Surrogate-model predictions

1. BeO (space group P63mc), In migration by the interstitial mechanism, wurtzite, charge +1: ML-estimated r2SCAN migration barrier 0.99 eV
2. In2O3 (space group Ia-3), Ga interstitial, q = +3, bixbyite: ML-estimated r2SCAN kinetic barrier to long-range diffusion 1.01 eV
3. Al2O3 (space group R-3c), Mn interstitial in the +2 charge state, corundum: ML-r2SCAN energy barrier for diffusion (excluding formation) 3.42 eV
4. WS2, P interstitial [+1], bulk 2H: estimated r2SCAN rate-limiting migration barrier 0.89 eV
5. Ge (space group Fd-3m), vacancy-assisted Si on Ge sites (with V_Ge) carrying total charge +1, diamond-cubic: estimated r2SCAN rate-limiting migration barrier 1.26 eV
6. Si3N4, He_i in the +2 charge state, β-phase: ML-predicted r2SCAN long-range migration barrier 0.49 eV
7. Cu2O, In atom at an interstitial site with charge +3, cuprite: ML-predicted HSE06 migration barrier 0.76 eV
8. rutile SnO2, Ta_int with charge +2: ML-estimated r2SCAN migration energy 1.36 eV